niobium gallium germanide (NbGaGe) (Fdd2), (1 1 0) slab by ML-RPBE -> adsorption energy of H by RPBE -0.26 eV
(1 1 0) beta1-trinickel silicide surface by ML-BEEF-vdW, on RPBE's structures -> adsorption energy of O by BEEF-vdW -0.24 eV
Hf2Pt3AlGe3 (P3m1), (11-20) surface by an ML model of the study of adsorption in HSE06 (starting from r2SCAN's structures) -> adsorption energy of O by HSE06 -1.61 eV
zinc cadmium mercury sulfide (ZnCd2Hg6S9) (P21212), (1 1 1) slab by ML-BEEF-vdW, on RPBE's structures -> adsorption energy of Cl by BEEF-vdW 0.19 eV
Ca-Zr-Al compound CaZr3Al2 (Cmmm), (1 1 0) slab by an ML model of the study of adsorption in HSE06+D4 (starting from r2SCAN's structures) -> adsorption energy of NH by HSE06+D4 -1.93 eV
manganese silicide (Mn5Si3) (Pbam), (1 0 0) slab by ML-DFT (r2SCAN) -> adsorption energy of C by r2SCAN 2.14 eV
sodium cadmium yttrium oxide (NaCdYO4) (Cmcm), (0 1 0) slab by an ML model of the study of adsorption in HSE06 (starting from r2SCAN's structures) -> adsorption energy of CO by HSE06 -0.60 eV
Ca-Ag-Zn compound Ca3AgZn8 (R3m), (11-20) slab by ML-RPBE -> adsorption energy of H by RPBE -0.17 eV
lithium yttrium protactinium sulfide (Li2Y2PaS6) (C2/m), (3 1 -5) slab by ML-DFT (r2SCAN) -> adsorption energy of CO by r2SCAN -0.76 eV
BaRuIrB2 (C2/c), (100) surface by ML-BEEF-vdW, on RPBE's structures -> adsorption energy of OH by BEEF-vdW -1.63 eV
AgSe2 (Pnnm), (110) surface by an ML model of the study of adsorption in HSE06+D4 (starting from r2SCAN+rVV10's structures) -> adsorption energy of O by HSE06+D4 2.24 eV
thorium hafnium germanide (Th4HfGe3) (I4/mcm), (1 0 0) slab by an ML model of the study of adsorption in HSE06+D4 (starting from r2SCAN's structures) -> adsorption energy of H by HSE06+D4 -1.18 eV
La-Y-In compound La3Y2In3 (P-62m), (10-10) slab by ML-RPBE -> adsorption energy of O by RPBE -3.21 eV
strontium copper silicide (SrCu2Si2) (I4/mmm), (3 0 1) slab by ML-RPBE -> adsorption energy of N by RPBE -0.24 eV
AlGeSe (R-3m), (0001) surface by ML-RPBE -> adsorption energy of O by RPBE 1.90 eV
Sr-Mg compound Sr2Mg3 (C2/m), (1 0 0) slab by an ML model of the study of adsorption in HSE06 (starting from r2SCAN's structures) -> adsorption energy of H by HSE06 -0.54 eV
Ir6Ga5 (C2/m), (023) surface by ML-RPBE -> adsorption energy of C by RPBE 1.81 eV
chromium copper boride (CrCuB) (P63mc), (10-12) slab by ML-RPBE -> adsorption energy of H by RPBE -0.57 eV
(0 0 1) AsLaS3 surface (P21/m) by ML-RPBE -> adsorption energy of OH by RPBE 0.85 eV
Mg-Mn-Co-Pt compound Mg8Mn2Co5Pt5 (P4mm), (1 1 0) slab by an ML model of the study of adsorption in HSE06 (starting from r2SCAN's structures) -> adsorption energy of H by HSE06 -0.86 eV
magnesium palladium arsenide (Mg3Pd20As6) (Fm-3m), (1 1 1) slab by ML-DFT (r2SCAN) -> adsorption energy of N by r2SCAN 1.07 eV
calcium ruthenium boride (Ca2Ru5B4) (Fmmm), (1 0 1) slab by ML-DFT (r2SCAN) -> adsorption energy of H by r2SCAN -1.05 eV
sodium gadolinium palladium oxide (NaGdPd6O8) (Pm-3), (1 0 0) slab by ML-DFT (r2SCAN) -> adsorption energy of CO by r2SCAN -1.89 eV
Mg-Co compound MgCo3 (Pm-3m), (2 2 1) slab by ML-DFT (r2SCAN) -> adsorption energy of H by r2SCAN -0.67 eV
V-Pt-Al compound VPt2Al3 (P-3m1), (0001) slab by an ML model of the study of adsorption in HSE06 (starting from r2SCAN's structures) -> adsorption energy of O by HSE06 -0.53 eV
manganese platinum silicide (MnPtSi2) (P21), (1 0 0) slab by an ML model of the study of adsorption in HSE06 (starting from r2SCAN's structures) -> adsorption energy of CH3 by HSE06 0.42 eV
magnesium niobium carbide (MgNbC2) (R-3m), (01-15) slab by ML-DFT (r2SCAN) -> adsorption energy of Cl by r2SCAN -1.86 eV
(1 0 0) Cu2S2SiTe2Zn surface (C2) by ML-DFT (r2SCAN) -> adsorption energy of S by r2SCAN 0.55 eV
zinc tantalum oxide (ZnTa2O5) (Cmmm), (1 3 1) slab by ML-RPBE -> adsorption energy of O by RPBE -1.47 eV
copper molybdenum oxide (Cu2MoO3) (Cm), (0 1 0) slab by ML-DFT (r2SCAN) -> adsorption energy of H by r2SCAN -0.28 eV
Be3Nb3Zn29Ge4C (P42/nnm), (110) surface by ML-RPBE -> adsorption energy of Cl by RPBE -1.34 eV
Zr-Sn-W compound ZrSnW (Imma), (0 1 1) slab by ML-RPBE -> adsorption energy of O by RPBE -2.00 eV